Estimates for ideal, clean interfaces

| Formula | Theory | Remark | Ideal work of separation [J m-2] |
|---|---|---|---|
| Tm(0001)/HoTl(111) | ML-predicted r2SCAN+rVV10 | - | 2.3 |
| YZn(110)/BaTiF6(10-10) | ML-predicted r2SCAN+rVV10 | this method failed a lab check: work of separation | 1 |